Estimates, from a fitted model

compound | ML-estimated refractive index
NH4CdI3: 2.0
S$_{0.9}$PbSe$_{0.1}$O$_4$: 1.9
FeLiF$_4$: 1.5
Si$_{11}$H$_5$BrF$_2$: 2.6
Sn$_4$Tm$_2$Sr$_6$O$_{17}$: 1.9
CrH$_3$NO$_3$: 1.7
Y2SO6: 1.8
In$_5$Y$_3$O$_{12}$: 2.0